# Properties predicted by machine learning for known or invented materials (not first-principles results)

Compound, Symmetry, Method, B_0 [GPa]
CaPoBi12Rh4, "Im-3m, #229", ML-r²SCAN+rVV10, 75